A fitted model's guesses for known or invented materials (not calculations).

ML-r2SCAN run on Sr2Mg2Ge (space group C2/c) finished: Young's modulus = 42.2 GPa
ML-r²SCAN+rVV10 shifted to the HSE06 gap run on monoclinic Li(NH₃)₂NH₂ (space group P2₁/m) finished: Abbe number = 42.7